Estimates, from a fitted model

We note that Mo2NiSe4 has an ML-estimated lattice thermal conductivity of 2.7 W/(m K).